* LaSnSbO₆ (P312), T = 300 K: ML-r²SCAN lattice contribution to thermal conductivity in the isotopically pure limit 8.7 W/mK
* AlZr<sub>2</sub>C<sub>2</sub> (Fddd), (0 0 1) surface: ML-r²SCAN vacuum work function 3.52 eV
* MgIr<sub>2</sub> (P-3m1), (0001) surface: ML-r2SCAN+rVV10 vacuum work function 4.49 eV
* YB<sub>12</sub>(111)/Cu<sub>2</sub>GeSe<sub>3</sub>(010) contact: ML-r2SCAN+rVV10 with HSE06 band edges (remark: this method failed a lab check) n-SBH -0.08 eV
* omega-phase titanium, dilute Ga impurity: ML-r²SCAN enthalpy of dissolution of the solute from its elemental form -1.08 eV
* Sr<sub>5</sub>InSe<sub>6</sub> (C2/m): ML-G0W0 with spin-orbit coupling predicted band gap 1.21 eV
* amorphous W22Se78: ML-r2SCAN+rVV10 (remark: a learned potential made the glass) elastic modulus 23.3 GPa
* Cu(111)–ZrSe<sub>2</sub> monolayer interface: ML-r2SCAN+rVV10 rigid work of separation 1.04 J/m²
* Zr<sub>3</sub>VFe<sub>8</sub> (R3m), (11-20) surface: ML-r²SCAN vacuum work function 3.99 eV
* ZnSe–Al<sub>0.9375</sub>Ga<sub>0.0625</sub>As heterointerface on GaAs(001): ML-HSE06 + SOC (remark: this method failed a lab check) conduction-band edge of Al<sub>0.9375</sub>Ga<sub>0.0625</sub>As above that of ZnSe 0.16 eV
* Sr<sub>2</sub>PdO<sub>3</sub> (Immm), (1 1 0) surface: ML-r²SCAN surface energy σ 1.04 J/m²
* Fm-3m Na2Se(111) on Fd-3m Si(100), fit 2: ML-r2SCAN+rVV10 with HSE06 band edges valence-band edge of Na<sub>2</sub>Se above that of Si -1.71 eV
* ZrCoBi(110)/PtS(110): ML-r2SCAN+rVV10 (remark: this method failed a lab check) ideal work of separation (W<sub>sep</sub>) 2.38 J/m²
* glassy In<sub>2</sub>O<sub>3</sub>–ZnO–SnO<sub>2</sub> (46 mol% In<sub>2</sub>O<sub>3</sub>, 33.6 mol% ZnO, 20.4 mol% SnO<sub>2</sub>): ML-r2SCAN+rVV10 (remark: a learned potential made the glass) formation energy per atom -1.73 eV/atom
* Fr<sub>7</sub>AgPd<sub>4</sub>Te<sub>7</sub>Se (Cm): ML-r²SCAN clamped-ion permittivity ε<sub>∞</sub> computed with the r2SCAN functional 6.78
* Al<sub>0.8125</sub>Ga<sub>0.1875</sub>As–InAs<sub>0.3125</sub>P<sub>0.6875</sub> heterointerface on GaAs(001): ML-HSE06 + SOC (remark: this method failed a lab check) valence-band edge of Al<sub>0.8125</sub>Ga<sub>0.1875</sub>As above that of InAs<sub>0.3125</sub>P<sub>0.6875</sub> -0.38 eV
* HgAl<sub>2</sub>S<sub>4</sub> (Pm-3m): ML-r2SCAN+rVV10 isotopically pure average lattice thermal conductivity at room temperature (r2SCAN, BTE) 3.4 W/mK
* Na<sub>3</sub>BeZn<sub>2</sub>P<sub>3</sub> (Cmcm): ML-HSE predicted band gap 1.94 eV
* Ga<sub>2</sub>O<sub>3</sub> (gallium oxide) (Cmc2<sub>1</sub>), (0 1 0) surface: ML-r2SCAN+rVV10 E<sub>vac</sub> − E<sub>VBM</sub> 7.75 eV
* SrS2 (C2/c): ML-r2SCAN and r2SCAN+rVV10 electronic part of the relative permittivity (ε<sub>el</sub>) 4.82
* SrTiO3/K0.5Ag0.5Ta0.75Sb0.25O3 on Y0.5Bi0.5GaO3(001): an ML model of a dielectric-dependent hybrid + SOC (remark: this method failed a lab check) conduction-band edge of K<sub>0.5</sub>Ag<sub>0.5</sub>Ta<sub>0.75</sub>Sb<sub>0.25</sub>O<sub>3</sub> above that of SrTiO<sub>3</sub> 0.15 eV
* In<sub>0.3125</sub>Ga<sub>0.6875</sub>As–Al<sub>0.375</sub>Ga<sub>0.625</sub>As heterointerface on AlAs(001): ML-HSE06 + SOC (remark: this method failed a lab check) valence-band edge of In<sub>0.3125</sub>Ga<sub>0.6875</sub>As above that of Al<sub>0.375</sub>Ga<sub>0.625</sub>As 0.33 eV
* Fe<sub>3</sub>Ga/ZnO(0001) contact: ML-r²SCAN interfacial energy 2.12 J/m²
* K<sub>2</sub>MnSnTe<sub>4</sub> (I-42m), (0 0 1) surface: ML-r²SCAN H adsorption energy (r2SCAN) 0.96 eV